amorphous Al35Zn33Te32 oxide by ML-r²SCAN (remark: a learned potential made the glass) -> static dielectric constant 12.6